Estimates, from a fitted model

For each compound: ML-estimated fundamental band gap [electron volts]; ML-estimated bulk modulus [GPa]; ML-estimated volume per atom [Å³]; ML-estimated dielectric constant; ML-estimated formation enthalpy [eV/atom]
CaCu(SnO3)2 2.5 150 11.8 12.9 -2.03
Ag1.9Ba6Ge5.1S16 2.7 37.1 26 10.5 -1.31
Mn0.9Fe0.1O 3.4 144 11.2 19.1 -1.95
CdCuAsO3 2.2 64 14.3 10.2 -1.16
In8S4.8Te10.2 (C2/c, #15) 1.2 27.1 30 21.6 -0.40
InAs0.66Sb0.34 0.14 55 30 15.6 -0.23
Fe2BrCl3 3.6 23.9 23 5.7 -1.09
RbHoTe2 2.4 30.0 36 11.1 -1.58
BrSP 2.7 11.9 26 9.1 -0.36
ZnV2O5.4Se0.6 2.0 82 13.1 9.6 -2.11
Sm0.75Nd3.25Sr7Se13 2.2 50 28 16.3 -2.21
NaNiH3 1.5 61 8.1 14.4 -0.19
Rb5Te12P5 1.4 13.0 36 10.8 -0.48
CuCd2Al0.9Ga0.1Se4 1.8 60 25 9.7 -0.72
RbAgS 2.1 25.9 27 9.7 -0.79
Ga2O5Zr 4.8 170 11.4 14.6 -2.80
CsLiS (P4/nmm, #129) 3.7 23.1 26 8.6 -1.42
Cs2Cd3Br8 4.0 14.2 35 9.1 -1.40
Li0.12Na2.88SbSe4 (I-43m, #217) 2.0 21.6 26 14.0 -0.83
Cr2Fe0.9Ag0.1S4 1.0 84 17.9 20.8 -0.73
Ga2Se2O 2.7 38.0 22 9.1 -1.20
SrMoS2O 0.8 90 18.2 20.1 -1.82
AlCd2SbCl4 2.8 22.2 28 9.4 -1.15
C4H6Se4Tc 1.9 10.7 15.3 5.7 0.08
Mn2Bi2O7 1.1 127 11.9 40.8 -1.61
Cs2CdTe2(H2O)2 2.5 14.2 24 7.9 -0.94
Pr2TeSe2 1.7 55 30 18.2 -2.06
Ge2O11PbV2 2.5 69 13.3 13.6 -1.92
Al0.98In0.02N 5.8 207 10.5 9.2 -1.60
GdAl3La4O12 6.2 171 12.3 22.8 -3.76
Ba2CuMoO6 2.0 113 13.3 22.9 -2.43
K3Ta2GeS11 2.2 20.1 25 9.5 -1.00